Predictions of a model fitted to DFT for possibly hypothetical materials.

Task: estimate the ML-r²SCAN with HSE06 band edges result for an iridium-site vacancy (V_Ir) in IrPTe (space group Pbca) (remark: further charges may be stable).
Answer: transition level above valence band (+1/0) 0.49 eV